README: all listed values are machine-learned estimates of what the stated method would give and should not be cited as calculations or measurements. Some random noise has been added.

System: a vacancy–beryllium defect pair (Vac_{Ge}–Be_{Ge}) in quartz-type GeO2; functional: ML-estimated DFT-HSE06; E_bind (isolated defects minus complex) for neutral pair from neutral constituents: 3.2 eV.
For a complex of a hafnium interstitial defect and bromine replacing oxygen (Hf<sub>i</sub>–Br<sub>O</sub>) in rhombohedral lanthanum aluminate (R-3c, #167), the binding energy (positive if they attract) (between neutral defects) at the ML-estimated DFT-HSE06 level of theory is -0.2 eV.
We report the ML-estimated DFT-HSE06 pairing energy (positive means attraction) for neutral pair from neutral constituents for a nearest-neighbor Nb(Zn)–P(S) pair in zinc-blende ZnS as 4.1 eV.
The short answer is that the ML-estimated DFT-HSE06 association energy for neutral pair from neutral constituents (energy cost of separating the pair) for a Br substitutional on As neighboring a S interstitial defect in zinc-blende boron monoarsenide is 2.4 eV.
In this work, the E_bind (neutral pair from neutral constituents, > 0 is attractive) for Bi on O's site next to interstitial F in bixbyite In2O3 (Ia-3) at the ML-estimated DFT-HSE06 level is 1.59 eV.
Estimated binding energy Eb (neutral pair from neutral constituents, positive = bound) for the Li interstitial adjacent to a B monovacancy in zincblende boron arsenide (ML-estimated DFT-HSE06): about 2.02 eV.
[ML-estimated DFT-HSE06] The binding energy of the complex (> 0 is attractive) for neutral defects for Sb on N's site next to interstitial Pd in BN (F-43m) is 1.77 eV.
The ML-estimated DFT-HSE06 value of the E_bind for neutral defects (energy released on pairing) for a defect pair of As-site Br and an interstitial Fe atom in CuAu-type InGaAs$_2$ (ordered alloy phase) is 0.6 eV.
Note that the ML-estimated DFT-HSE06 E_bind (energy released on pairing) for neutral pair from neutral constituents for the Bi_O–Bi_O complex in monoclinic HfO2 (P21/c) is about 1.5 eV.
